* Y5ZrRu6 (Immm): ML-DFT (r2SCAN) elastic stiffness constant C44 46.2 GPa
* Zr8Fe7NiGe8 (#176): ML-DFT (r2SCAN) elastic stiffness constant C44 87.5 GPa
* Ti2VSb3 (#194): ML-DFT (r2SCAN) elastic stiffness constant C44 72.4 GPa
* Cs2V6O13 (#61): ML-r2SCAN+U elastic stiffness constant C44 21.5 GPa
* ZnGa15 (#12): ML-DFT (r2SCAN) elastic stiffness constant C44 12.8 GPa
* TmNiC (P42/mmc): ML-DFT (r2SCAN) elastic stiffness constant C44 46.4 GPa
* CuIn3P2Te2 (Cmm2): ML-DFT (r2SCAN) elastic stiffness constant C44 31.6 GPa
* Ti5Ir4Ga (P4/mmm): ML-DFT (r2SCAN) elastic stiffness constant C44 92.4 GPa
* Ba2CuSi2O7 (#113): ML-DFT (r2SCAN) elastic stiffness constant C44 35.4 GPa
* Y2FePtAl4 (#38): ML-DFT (r2SCAN) elastic stiffness constant C44 45.0 GPa
* Y2RuPtIn4 (#38): ML-DFT (r2SCAN) elastic stiffness constant C44 30.3 GPa
* CuZn2GaSe4 (#160): ML-DFT (r2SCAN) elastic stiffness constant C44 16.1 GPa
* Ca2Au4ZnSe3 (#115): ML-DFT (r2SCAN) elastic stiffness constant C44 7.1 GPa
* SnV4Te8 (#1): ML-r2SCAN+U and PBEsol+U elastic stiffness constant C44 25.0 GPa
* Nb2Cr2GaFe14Pd9 (Fmm2): ML-DFT (r2SCAN) elastic stiffness constant C44 73.2 GPa
* ZnPd3Pt4 (#139): ML-DFT (r2SCAN) elastic stiffness constant C44 84.9 GPa
* Co15Ni2Sn (#129): ML-DFT (r2SCAN) elastic stiffness constant C44 119.2 GPa
* Ti9Ga2Fe5Co8B12 (Pm): ML-DFT (r2SCAN) elastic stiffness constant C44 171.3 GPa
* LiAlSe2 (#115): ML-r2SCAN+rVV10 elastic stiffness constant C44 22.4 GPa
* Pr3Al8In2Ag4 (#74): ML-DFT (r2SCAN) elastic stiffness constant C44 52.3 GPa
* SrB2Se4 (Cc): ML-DFT (r2SCAN) elastic stiffness constant C44 18.6 GPa
* Y2Te3 (#62): ML-DFT (r2SCAN) elastic stiffness constant C44 31.9 GPa
* NiRh2Pt6 (C2/m): ML-DFT (r2SCAN) elastic stiffness constant C44 115.0 GPa
* NaPbDy5O9 (P21/c): ML-DFT (r2SCAN) elastic stiffness constant C44 53.2 GPa